{"compound": "glassy La40S39Ge21", "method": "ML-r2SCAN+rVV10", "remark": "a learned potential made the glass", "energy of formation [eV atom⁻¹]": -1.63}
{"compound": "glassy Al2O3/Y2O3-doped ZrO2 (4.9 mol% Al2O3 and 3.8 mol% Y2O3)", "method": "ML-r2SCAN+rVV10", "remark": "a learned potential made the glass", "energy of formation [eV atom⁻¹]": -3.64}
{"compound": "amorphous Al64Nb36 oxide", "method": "ML-r2SCAN+rVV10", "remark": "a learned potential made the glass", "energy of formation [eV atom⁻¹]": -3.05}
{"compound": "glassy Al0.58Hf0.42O0.78N0.62", "method": "ML-r2SCAN+rVV10", "remark": "a learned potential made the glass", "energy of formation [eV atom⁻¹]": -2.53}
{"compound": "amorphous Zn76W17In7 oxide", "method": "ML-r2SCAN+rVV10", "remark": "a learned potential made the glass", "energy of formation [eV atom⁻¹]": -1.77}
{"compound": "glassy BaO-doped In2O3 (16.5 mol% BaO)", "method": "ML-r2SCAN+rVV10", "remark": "a learned potential made the glass", "energy of formation [eV atom⁻¹]": -1.87}
{"compound": "glassy TiO2-Al2O3-ZrO2 (28.2 mol% Al2O3 and 3.8 mol% ZrO2, balance TiO2)", "method": "ML-r2SCAN+rVV10", "remark": "a learned potential made the glass", "energy of formation [eV atom⁻¹]": -3.28}
{"compound": "glassy Hf0.54Al0.46O0.98N0.53", "method": "ML-r2SCAN+rVV10", "remark": "a learned potential made the glass", "energy of formation [eV atom⁻¹]": -2.77}
{"compound": "melt-quenched amorphous Fe71C20P9", "method": "ML-DFT-r2SCAN", "remark": "a learned potential made the glass", "energy of formation [eV atom⁻¹]": 0.12}
{"compound": "glassy Cu66N34", "method": "ML-DFT-r2SCAN", "remark": "a learned potential made the glass", "energy of formation [eV atom⁻¹]": 0.47}
{"compound": "amorphous Ba63Si28Hf9 oxide", "method": "ML-r2SCAN+rVV10", "remark": "a learned potential made the glass", "energy of formation [eV atom⁻¹]": -3.25}
{"compound": "glassy La2O3-ZrO2-SiO2 (33.8 mol% ZrO2 and 25.4 mol% SiO2, balance La2O3)", "method": "ML-r2SCAN+rVV10", "remark": "a learned potential made the glass", "energy of formation [eV atom⁻¹]": -3.64}
{"compound": "amorphous Fe86B14 oxide", "method": "ML-r2SCAN+rVV10", "remark": "a learned potential made the glass", "energy of formation [eV atom⁻¹]": -2.09}
{"compound": "amorphous Si44Ta43Al13 oxide", "method": "ML-r2SCAN+rVV10", "remark": "a learned potential made the glass", "energy of formation [eV atom⁻¹]": -2.99}
{"compound": "amorphous W94H6 at 2.408 g/cm³", "method": "ML-r2SCAN+rVV10", "remark": "a learned potential made the glass", "energy of formation [eV atom⁻¹]": 0.57}
{"compound": "glassy HfO2-SiO2-Ga2O3 (41.8 mol% SiO2 and 2 mol% Ga2O3, balance HfO2)", "method": "ML-r2SCAN+rVV10", "remark": "a learned potential made the glass", "energy of formation [eV atom⁻¹]": -3.31}
{"compound": "glassy B2O3-Al2O3 (42 mol% Al2O3, balance B2O3)", "method": "ML-r2SCAN+rVV10", "remark": "a learned potential made the glass", "energy of formation [eV atom⁻¹]": -2.79}
{"compound": "melt-quenched amorphous Au32Zr29Ca27La12", "method": "ML-DFT-r2SCAN", "remark": "a learned potential made the glass", "energy of formation [eV atom⁻¹]": -0.35}
{"compound": "glassy Se54Sb39S7", "method": "ML-r2SCAN+rVV10", "remark": "a learned potential made the glass", "energy of formation [eV atom⁻¹]": -0.19}
{"compound": "glassy Ge37Te27Se19Si17", "method": "ML-r2SCAN+rVV10", "remark": "a learned potential made the glass", "energy of formation [eV atom⁻¹]": -0.01}
{"compound": "glassy Zr48H26B18N8 (ρ = 1.835 g/cm³)", "method": "ML-r2SCAN+rVV10", "remark": "a learned potential made the glass", "energy of formation [eV atom⁻¹]": -0.61}
{"compound": "amorphous Ta80Te14Mo6 oxide", "method": "ML-r2SCAN+rVV10", "remark": "a learned potential made the glass", "energy of formation [eV atom⁻¹]": -2.75}
{"compound": "glassy B2O3-doped SnO2 (11.7 mol% B2O3)", "method": "ML-r2SCAN+rVV10", "remark": "a learned potential made the glass", "energy of formation [eV atom⁻¹]": -1.83}
{"compound": "glassy Si0.27C0.33N0.13H0.27 (ρ = 2.103 g/cm³)", "method": "ML-r2SCAN+rVV10", "remark": "a learned potential made the glass", "energy of formation [eV atom⁻¹]": -0.09}
{"compound": "glassy Si44B24Zr21N11 (ρ = 2.537 g/cm³)", "method": "ML-r2SCAN+rVV10", "remark": "a learned potential made the glass", "energy of formation [eV atom⁻¹]": -0.28}
{"compound": "glassy Ag37S37Se21Si5", "method": "ML-r2SCAN+rVV10", "remark": "a learned potential made the glass", "energy of formation [eV atom⁻¹]": -0.10}
{"compound": "glassy Ge47W25Cu19Ni9", "method": "ML-DFT-r2SCAN", "remark": "a learned potential made the glass", "energy of formation [eV atom⁻¹]": 0.25}
{"compound": "amorphous Co77B13Mo10", "method": "ML-DFT-r2SCAN", "remark": "a learned potential made the glass", "energy of formation [eV atom⁻¹]": 0.12}
{"compound": "glassy Te85P15", "method": "ML-r2SCAN+rVV10", "remark": "a learned potential made the glass", "energy of formation [eV atom⁻¹]": 0.16}
{"compound": "amorphous As32Ga32Te36", "method": "ML-r2SCAN+rVV10", "remark": "a learned potential made the glass", "energy of formation [eV atom⁻¹]": -0.17}
{"compound": "amorphous Ba69La20P11 oxide", "method": "ML-r2SCAN+rVV10", "remark": "a learned potential made the glass", "energy of formation [eV atom⁻¹]": -3.11}
{"compound": "amorphous Al54Te26Zr20 oxide", "method": "ML-r2SCAN+rVV10", "remark": "a learned potential made the glass", "energy of formation [eV atom⁻¹]": -2.70}